Predictions of a model fitted to DFT for possibly hypothetical materials (not first-principles results).

Formula	Functional	Remark	Dens. [g cm⁻³]
amorphous Hf-Nb-O (cation ratio Hf:Nb = 89:11)	ML-r2SCAN+rVV10	a learned potential made the glass	8.94
amorphous Si-Ca-B-O (cation ratio Si:Ca:B = 87:7:6)	ML-r2SCAN+rVV10	a learned potential made the glass	2.26
amorphous Te-As-P (5 at.% As and 2 at.% P, balance Te)	ML-r2SCAN+rVV10	a learned potential made the glass	5.67
amorphous Sc59Ti41 oxide	ML-r2SCAN+rVV10	a learned potential made the glass	3.90
amorphous ZrON (36.2 at.% Zr, 46.6 at.% O and 17.2 at.% N)	ML-r2SCAN+rVV10	a learned potential made the glass	5.58
amorphous Si-Ta (39 at.% Ta, balance Si)	ML-r2SCAN	a learned potential made the glass	9.65
amorphous Zn90Mg10 oxide	ML-r2SCAN+rVV10	a learned potential made the glass	5.24
amorphous Sr89Al11 oxide	ML-r2SCAN+rVV10	a learned potential made the glass	4.33
amorphous In24Se76	ML-r2SCAN+rVV10	a learned potential made the glass	5.05
amorphous AlMgON (28.5 at.% Al, 20.7 at.% Mg, 25.4 at.% O and 25.4 at.% N)	ML-r2SCAN+rVV10	a learned potential made the glass	2.93
amorphous Te-In-Hf (15 at.% In and 14 at.% Hf, balance Te)	ML-r2SCAN+rVV10	a learned potential made the glass	6.31
amorphous S-Te-Ge (24 at.% Te and 21 at.% Ge, balance S)	ML-r2SCAN+rVV10	a learned potential made the glass	3.51
amorphous Si62Hf38 oxide	ML-r2SCAN+rVV10	a learned potential made the glass	4.62
amorphous Se-Ge-Si (31 at.% Ge and 8 at.% Si, balance Se)	ML-r2SCAN+rVV10	a learned potential made the glass	4.08
amorphous Se-Ge-Te (24 at.% Ge and 16 at.% Te, balance Se)	ML-r2SCAN+rVV10	a learned potential made the glass	4.42
amorphous Ge-As-Se-B (30 at.% As, 24 at.% Se and 14 at.% B, balance Ge)	ML-r2SCAN+rVV10	a learned potential made the glass	4.64